Estimated by a model fitted to DFT

Task: estimate the ML-HSE06 result for the As-P pair (As_Hf–P_O) in monoclinic HfO2 (remark: shallow levels aren't counted).
Answer: transition level ε(6+/4+) measured from the VBM 1.34 eV